Surrogate-model predictions

tetragonal NbTe₄(100)/β-Zr₂N₂S(0001); estimated r2SCAN+rVV10 (remark: this method failed a lab check: work of separation); work of separation: 0.49 J/m²
P63/mmc Re(0001) on Pm-3n V3Si(100); estimated r2SCAN+rVV10; work of separation: 5.42 J/m²
hexagonal MnSb(101̄0)/cubic K₂PdCl₆(110); estimated r2SCAN+rVV10 (remark: this method failed a lab check: work of separation); work of separation: 1.13 J/m²
rhombohedral CrCl₃(0001)/4H SiC(0001)A; estimated r2SCAN+rVV10; work of separation: 0.54 J/m²
monoclinic Cu₂SiSe₃(010)/rhombohedral TiNb₃O₆(101̄1); estimated r2SCAN+rVV10; work of separation: 1.23 J/m²
antiperovskite Ti₃AlN(100)/α-Pt₂Si(101); estimated r2SCAN+rVV10; work of separation: 3.36 J/m²
cubic CuCl(110)/tetragonal HgCdTe₂(112) [zincblende (110)]; estimated r2SCAN+rVV10; work of separation: 0.28 J/m²
orthorhombic NbB(010)/tetragonal MoO₂(100); estimated r2SCAN+rVV10; work of separation: 3.31 J/m²
tetragonal TiGa₃(001)/hexagonal Ti₅Si₃(0001); estimated r2SCAN+rVV10; work of separation: 3.14 J/m²
tetragonal FePt(001)/tetragonal Zr₅Te₄(110); estimated r2SCAN+rVV10; work of separation: 2.09 J/m²
orthorhombic Ta₅B₆(010)/TiSi₂(001) [Cmcm]; estimated r2SCAN+rVV10; work of separation: 4.09 J/m²
P4/mbm Mo3B2(201) on Imm2 Cu2GeTe3(010); estimated r2SCAN+rVV10; work of separation: 2.23 J/m²
Fd-3m Si(111) on C2/m MgV2O6(001); estimated r2SCAN+rVV10; work of separation: 1.38 J/m²
Co(0001) bonded to LaB₆(111) (calcium hexaboride type); estimated r2SCAN+rVV10 (remark: this method has passed no lab check, and failed one on pairs that react); work of separation: 2.7 J/m²
α-Ti₃AlC₂(0001)/hexagonal Hf(101̄0); estimated r2SCAN+rVV10; work of separation: 3.81 J/m²
cubic Ca(100)/tetragonal AgLaOS(001); estimated r2SCAN+rVV10 (remark: this method failed a lab check: work of separation); work of separation: 2.77 J/m²
monoclinic Zn₂V₂O₇(110)/wurtz-stannite Cu₂HgSiSe₄(010); estimated r2SCAN+rVV10; work of separation: 0.37 J/m²
hexagonal LaZn₅(101̄0)/cubic Ir(100); estimated r2SCAN+rVV10; work of separation: 4.79 J/m²
hexagonal La(0001)/orthorhombic RuP₂(010); estimated r2SCAN+rVV10 (remark: this method failed a lab check: work of separation); work of separation: 2.78 J/m²
tetragonal NbAs(001)/hexagonal SrPd₅(101̄0); estimated r2SCAN+rVV10; work of separation: 4.65 J/m²
Cu(111) on TaC(001) (rock salt structure); estimated r2SCAN+rVV10 (remark: this method has passed no lab check, and failed one on pairs that react); work of separation: 2.5 J/m²
tetragonal Nb₄O₅(101)/hexagonal Tc(101̄0); estimated r2SCAN+rVV10; work of separation: 2.77 J/m²
rhombohedral BaSiF₆(101̄0)/tetragonal PtS(001); estimated r2SCAN+rVV10; work of separation: 0.37 J/m²
Cmcm CaAg(010) on P-3m1 CaZn2As2(0001); estimated r2SCAN+rVV10 (remark: this method failed a lab check: work of separation); work of separation: 1.23 J/m²